Machine-learning estimates, not calculations

[ML-predicted HSE06] monoclinic ZrO2 [P21/c], Cl on the O site next to K in place of one Zr atom (remark: shallow levels aren't counted): transition level for +2/0 relative to the VBM = 0.89 eV
[surrogate HSE06] wurtzite GaN, Y_Ga substitutional defect immediately neighbouring one As atom in place of a host N atom: charge-conserving binding energy for As_N(0) + Y_Ga(0) → As_N–Y_Ga(0) = -0.37 eV
[ML-predicted HSE06] bixbyite Sc2O3, complex of Cl in place of one O atom and Zr at a Sc site (remark: shallow levels aren't counted): E(+4/+2) − E_VBM = 0.05 eV
[ML-estimated HSE06] diamond cubic Si [Fd-3m], bismuth substituting for silicon beside barium in place of one silicon atom: binding energy of the complex formed via Ba_Si(+1) + Bi_Si(+1) → Ba_Si–Bi_Si(+2) = 0.42 eV
[estimated HSE06] quartz (SiO2) [P3221], Cu atom at an interstitial site beside substitutional F on the O sublattice: neutral binding energy = 4.15 eV
[ML-estimated HSE06] 4H-SiC [P63mc], substitutional Se impurity at the C site neighboring a substitutional vanadium impurity at the Si site: binding energy E_b for neutral defects (positive means attraction) = 2.26 eV
[ML-predicted HSE06] bulk 2H-MoS2, +1 state of mobile interstitial Ta: migration energy = 1.5 eV
[ML-estimated HSE06] rutile SnO2, substitutional P on the Sn site in the first coordination shell of Zn on the Sn sublattice: Fermi-level-dependent binding energy at the valence band's top = 0.49 eV
[surrogate HSE06] WS2 [P63/mmc], Ge migration by the interstitial mechanism, bulk 2H, charge +2: hopping barrier for long-range diffusion = 1.26 eV
[ML-predicted r²SCAN] gallium antimonide [#216], interstitial vanadium diffusion, zinc-blende, singly positive: migration barrier = 0.71 eV
[ML-predicted r2SCAN] TaC, Ga(C) diffusing via V(C), rock-salt: migration barrier = 4.36 eV
[ML-estimated r2SCAN] orthorhombic Si2N2O, Mo_i^0: migration energy = 0.65 eV
[ML-predicted HSE06] Hf0.5Zr0.5O2 in hafnia's polar orthorhombic form, with Hf and Zr in alternate (001) planes, In_Zr-Si_Hf complex (remark: shallow levels aren't counted): +1/0 ionization level above the VBM = 0.7 eV
[estimated HSE06] β-Si3N4, substitutional Mn on the Si sublattice beside Be at a Si site: binding energy associated with Be_Si(0) + Mn_Si(+1) → Be_Si–Mn_Si(+1) = 0.65 eV
[surrogate HSE06] zinc-blende InP, Al_In + V_In complex [-3]: migration barrier = 2.33 eV
[ML-predicted HSE06] anatase TiO2 [I41/amd], Sr on the Ti sublattice directly beside Ag on the Ti sublattice: complex binding energy for total charge 0 = 0.72 eV
[estimated HSE06] bixbyite In2O3 [Ia-3], F_O-O_i pair: binding energy (positive if they attract) (between neutral defects) = 0.34 eV
[ML-HSE06] diamond-cubic Ge, Co_i-K_i pair: binding energy of the pair in charge state 0 = 0 eV
[ML-HSE06] β-Ga2O3, complex of Li in place of one Ga atom and P at a Ga site: charge-neutral pair binding energy = 6.37 eV
[ML-predicted HSE06] zinc-blende ZnS, first-neighbour pair formed by Ca substituting for Zn and an empty Zn lattice site (remark: shallow levels aren't counted): 0/-2 ionization level above the VBM = 1.04 eV
[surrogate HSE06] monoclinic HfO2, nearest-neighbour pair of W at a site normally held by Hf and an extra Cr atom between lattice sites: energy released by the reaction W_Hf(+2) + Cr_i(+1) → W_Hf–Cr_i(+3) = -0.02 eV
[ML-HSE06] CuAu-I ordered InGaAs2, Si_In-Be_i complex, an ordered alloy (remark: shallow levels aren't counted): thermodynamic charge transition level (+3/+1) from the valence band = 0.31 eV
[ML-estimated HSE06] θ-Al2O3 [C2/m], Be_Al-V_Al complex (remark: shallow levels aren't counted): ε(-2/-3) referenced to the valence band edge = 2.36 eV
[ML-estimated r2SCAN] La2O3 [P-3m1], Cl atom at an interstitial site carrying total charge +3, hexagonal: migration barrier = 1.61 eV
[ML-HSE06] zinc-blende GaAs [F-43m], N substituting for As and the Zr-on-Ga substitution on neighbouring sites: reaction energy gain for N_As(0) + Zr_Ga(+1) + e⁻ → N_As–Zr_Ga(0) = 0.43 eV
[ML-HSE06] zinc-blende SiGe [F-43m], first-neighbour pair formed by Sn occupying one Ge site and a vacant Si site, an ordered alloy: association energy for Sn_Ge(0) + v_Si(+1) → Sn_Ge–v_Si(+1) = 0.72 eV
[surrogate HSE06] zinc-blende BAs, titanium on the boron site paired with interstitial beryllium: complex binding energy for total charge +1 = 0.35 eV
[ML-estimated HSE06] cubic CdTe, single Re atom replacing Cd immediately neighbouring F occupying one Te site (remark: shallow levels aren't counted): +1/0 thermodynamic level (from VBM) = 1.09 eV
[estimated HSE06] Cu2O [Pn-3m], single Al atom replacing Cu as a nearest neighbour of an extra Na atom between lattice sites: E_B (neutral) = -0.01 eV
[ML-HSE06] wurtzite BeO [P63mc], complex of C in place of one Be atom and a Ni_i interstitial: binding energy for C_Be(+2) + Ni_i(+2) → C_Be–Ni_i(+4) = -2.52 eV
[surrogate HSE06] bulk 2H-WSe2, beryllium replacing a tungsten atom beside beryllium at a tungsten site: charge-conserving binding energy for Be_W(-2) + Be_W(-1) → Be_W–Be_W(-3) = 0.09 eV
[ML-estimated HSE06] cubic BN, Al on B's site next to Li on B's site: binding energy in the neutral charge state = 0.44 eV